Machine-learning estimates, not calculations

Crystal; Symmetry; System; Theory; Result
diamond-cubic Ge; Fd-3m; Bi replacing a Ge atom next to a Pd atom occupying a Ge site; estimated HSE06; binding energy evaluated at the conduction band's bottom 0.77 eV
bulk 2H-WS2; -; substitutional In on the W sublattice next to a missing S atom; estimated HSE06; pair binding energy (In_W(-1) + v_S(0) → In_W–v_S(-1)) 0.58 eV
bixbyite In2O3; Ia-3; F_i-O_i pair; ML-HSE06; binding energy (positive if they attract) (F_i(0) + O_i(+1) → F_i–O_i(+1)) 0.77 eV
rutile SnO2; P42/mnm; single Mg atom replacing Sn directly beside the V_O defect; surrogate HSE06; binding energy with the Fermi level at the conduction band's bottom 1.51 eV
monoclinic ZrO2; -; V_Zr vacancy beside substitutional zinc on the zirconium sublattice; ML-HSE06; complex binding energy, Zn_Zr(-2) + v_Zr(-4) → Zn_Zr–v_Zr(-6) -0.98 eV
c-Si; -; Sb on Si's site next to interstitial Fe; ML-predicted HSE06; stabilization energy of the pair in Sb_Si(+1) + Fe_i(0) → Sb_Si–Fe_i(+1) 0 eV
α-quartz SiO2; P3221; complex of a single Li interstitial and the Ca-on-Si substitution at nearest-neighbour separation; ML-HSE06; binding energy with pair and constituents neutral 7.06 eV
beta-Ga2O3; C2/m; complex of an extra, interstitial Cl atom and a H interstitial; ML-estimated HSE06; binding energy in the neutral charge state 1.57 eV
sapphire (Al2O3); -; P occupying one Al site as a nearest neighbour of the Ti_Al substitutional defect; surrogate HSE06; fixed-charge binding energy for P_Al(-3) + Ti_Al(-1) → P_Al–Ti_Al(-4) 0.45 eV
monoclinic HfO2; -; copper in place of one hafnium atom paired with interstitial hydrogen; ML-predicted HSE06; binding energy (positive if they attract) (Fermi level at the host's own trapped hole's level) 0.22 eV
zinc-blende ZnS; -; nearest-neighbor pair of a S vacancy and Mg at a Zn site; ML-predicted HSE06; binding energy (attraction positive) for Mg_Zn(0) + v_S(0) → Mg_Zn–v_S(0) 0.3 eV
crystalline InGaZnO4, with Ga and Zn ordered in rows; -; Li_i defect with substitutional Hf on the In site as its nearest neighbour; surrogate HSE06; binding energy (positive if they attract) (Hf_In(+1) + Li_i(+1) → Hf_In–Li_i(+2)) -0.23 eV
wurtzite ZnO; P63mc; interstitial Be next to interstitial vanadium (V, which isn't a vacancy); ML-predicted HSE06; E_bind (> 0 is attractive) for Be_{i}⁺² + vanadium_{i}⁺³ -> (Be_{i}–vanadium_{i})⁺⁵ -2 eV
rutile GeO2; P42/mnm; complex of one C atom in place of a host O atom and the I-on-O substitution at nearest-neighbour separation; ML-estimated HSE06; binding energy of the complex formed via C_O(-2) + I_O(+1) → C_O–I_O(-1) 1.67 eV
tetragonal SrTiO3; I4/mcm; substitutional Mg on the Ti site next to Re at a site normally held by Ti; ML-HSE06; energy released by the reaction Mg_Ti(-2) + Re_Ti(+2) → Mg_Ti–Re_Ti(0) 0.23 eV
wurtzite AlN; P63mc; Ga on Al's site next to interstitial Cr; surrogate HSE06; binding energy (attraction positive) for Ga_Al(0) + Cr_i(0) → Ga_Al–Cr_i(0) 0.19 eV